Machine-learning estimates, not calculations

Q: What does ML-r2SCAN+rVV10 give for Pnma Ru2Si(001) on Im-3m W(110)?
A: The work of separation W_sep is 5.07 J/m^2.

Q: What does ML-r2SCAN+rVV10 give for a film of Im3̄m W (111) on Fm3̄m Ca (110)?
A: The work of separation W_sep is 2.41 J/m^2.

Q: What does ML-r2SCAN+rVV10 give for Cmcm HfSi2(010) on R-3m Sr3P2O8(01-12) (remark: this method failed a lab check: work of separation)?
A: The work of separation W_sep is 1.12 J/m^2.

Task: estimate the ML-r2SCAN+rVV10 result for P4/mcc NbTe4(100) on I4/mmm Pt2Si(112).
Answer: work of separation W_sep 1.02 J/m^2

Q: What does ML-r2SCAN+rVV10 give for Ni (001) in contact with ζ-Fe2N-structured Mo₂C (111) (remark: this method has passed no lab check, and failed one on pairs that react)?
A: The work of separation W_sep is 3.91 J/m^2.

Task: estimate the ML-r2SCAN+rVV10 result for Im-3m Fe(100) on Pnma ZrPtGe(101).
Answer: work of separation W_sep 3.81 J/m^2

Task: estimate the ML-r2SCAN+rVV10 result for a film of P4₂/mnm TiO₂ (110) on P3̄m1 Tm₂O₂S (0001).
Answer: work of separation W_sep 0.89 J/m^2

Task: estimate the ML-r2SCAN+rVV10 result for Pnma SrH2(100) on Fm-3m KF(100).
Answer: work of separation W_sep 0.45 J/m^2